Estimated by a model fitted to DFT

formula; theory; remark; work of separation [J/m²]
Pt₂Ge(101̄0) grown on SnO(001); surrogate r2SCAN+rVV10; this method failed a lab check: work of separation; 1.51
Ccce AuSn4(001) on Pm-3m Ni3Si(100); surrogate r2SCAN+rVV10; -; 2.93
TiSi₂(001) (Cmcm) grown on Ba₂NF(0001); surrogate r2SCAN+rVV10; this method failed a lab check: work of separation; 1.08
NiGe(011) grown on YCo₅(0001); surrogate r2SCAN+rVV10; -; 3.24
CrB₄(100) grown on CdSiAs₂(101); surrogate r2SCAN+rVV10; this method failed a lab check: work of separation; 2.41
TiTc(111) grown on TlErS₂(0001); surrogate r2SCAN+rVV10; this method failed a lab check: work of separation; 1.53
Re(101̄1) grown on Pt(100); surrogate r2SCAN+rVV10; -; 5.6
NdScO₃(100) grown on LiO(101̄2); surrogate r2SCAN+rVV10; -; 1.69
Pt(100) grown on Pt₂Si(100); surrogate r2SCAN+rVV10; -; 3.79
C2221 Y3TaO7(110) on F-43m BeSe(111)A; surrogate r2SCAN+rVV10; -; 1.89
Ba₂Nb₅O₉(001) grown on cubic C(110); surrogate r2SCAN+rVV10; this method failed a lab check: work of separation; 2.75
WTe₂(001) grown on Ti₂C(111); surrogate r2SCAN+rVV10; -; 2.21
R-3 MgTiO3(0001) on R-3c Fe2O3(0001); surrogate r2SCAN+rVV10; -; 3.01
NiSi₂(111) grown on Tl(101̄1); surrogate r2SCAN+rVV10; -; 1.2
YGe₃(010) grown on Sr₂Nb₅O₉(001); surrogate r2SCAN+rVV10; -; 1.78
Ti₅Si₃(0001) grown on Ge₄As₂Te₇(0001); surrogate r2SCAN+rVV10; this method failed a lab check: work of separation; 2.42